# Machine-learning estimates (not first-principles results)

formula; space group; system; method; remark; result
ScMo2C3; P6_3/mmc, hexagonal; -; ML-r²SCAN; -; bulk modulus B0 292 GPa
BeZn6CdTe4O4; P4/mbm, tetragonal; zinc-on-beryllium antisite (Zn_Be), growth conditions most conducive to defect formation; ML-r2SCAN with HSE06 band edges; further charges may be stable; ΔHf (EF = E_VBM + Eg/2) 0.0 eV
Y2SiO5 (001)/CoAl (110) interface; -; -; ML-r2SCAN+rVV10; this method failed a lab check; work of separation 1.1 J/m^2
CsBaI3; Cmcm, orthorhombic; -; ML-r²SCAN; -; static εr 7
WMnFeAl; F-43m; -; ML-r²SCAN; -; room-temperature resistivity 28 micro-ohm cm
In3Si5Sn3Ge7; R-3; (01-12) surface; ML-GGA-PBEsol; -; vacuum work function 4.5 eV
Ti3Au gate on a-Al2O3; -; -; ML-r²SCAN; "a learned potential made the glass; this method failed a lab check"; effective work function 3.8 eV
Hf2ScMn; P4/mmm, tetragonal; -; ML-r²SCAN; -; ΔHf 0.0 eV/atom
glassy 46.5ZrO2–45.4SiO2–8.1Y2O3 (mol%); -; -; ML-r2SCAN+rVV10; a learned potential made the glass; energy of formation -3.4 eV/atom
Sr7Ge2Te3; C2/m, monoclinic; -; ML-r²SCAN; -; κL (avg., isotopically pure, 300 K, r2SCAN-BTE) 0.9 W/mK
P63/mmc Re(10-10) on Pmn21 Cu2HgSiS4(010); -; -; ML-r2SCAN+rVV10 with HSE06 band edges; this method failed a lab check; n-type Schottky barrier height 0.7 eV
Th3Mo2Os5(111) surface; P4/mmm, tetragonal; -; ML-RPBE; -; H adsorption energy (RPBE) -0.7 eV
BaHf(BO3)2; R-3c; Al on B's site; ML-HSE; further charges may be stable; E(0/+) - E_VBM 1.0 eV
Bi2SiSe5(11-1) surface; C2/m, monoclinic; -; ML-r2SCAN+rVV10; -; valence band maximum below the vacuum level 5.5 eV
SrAs2O6; P-31m; -; ML-r²SCAN; -; electronic contribution to the dielectric constant 3.2
glassy 55.9HfO2–23.5ZrO2–11.7La2O3–8.9MgO (mol%); -; -; ML-r2SCAN+rVV10; a learned potential made the glass; energy of formation -3.7 eV/atom